Machine-learning estimates, not calculations

## SiC (space group F-43m), He migration by the interstitial mechanism, 3C, charge +2
estimated r2SCAN results
hopping barrier for long-range diffusion: 2.04 eV